Approximate values: calculated results with some random noise added.

When the (V_{O} + V_{O}) complex in cubic scandium oxide (Ia3̄, #206) is treated with approximate DFT (r2SCAN), the lowest energy found relative to the nearest pair (charge +4, 4.48 Å apart) is about 0.1 eV.
With exchange and correlation described by approximate DFT (r2SCAN), the lowest energy found relative to the nearest pair (charge +2, 5.45 Å apart) for the (O_{P} + O_{P}) complex in 3C-gallium phosphide is about 0.26 eV.
Approximate DFT (r2SCAN) predicts the lowest energy found relative to the nearest pair (charge -4, 5.36 Å apart) for the (Mg_{Al} + V_{Al}) complex in rhombohedral lanthanum aluminate to be about -0.55 eV.
Using approximate DFT (r2SCAN), we find that the lowest energy found relative to the nearest pair (charge -3, 4.43 Å apart) for the (Mg_{Hf} + N_{O}) complex in HZO (HfZrO₄) (Pc, #7, ordered alloy) is about -0.22 eV.
Note that the approximate DFT (r2SCAN) lowest energy found relative to the nearest pair (charge 0, 4.01 Å apart) for the (C_{Ge} + Si_{Ge}) complex in diamond-cubic germanium (Fd3̄m, #227) is 0.1 eV.
The short answer is that the approximate DFT (r2SCAN) lowest energy found relative to the nearest pair (charge 0, 3.53 Å apart) for Al on Si's site next to F on O's site in alpha-quartz SiO2 (P3221) is about 1.13 eV.
This section concerns the (Zr_{Y} + V_{O}) complex in C-type yttrium oxide, whose lowest energy found relative to the nearest pair (charge +3, 4.49 Å apart) in approximate DFT (r2SCAN) is 0.10 eV.
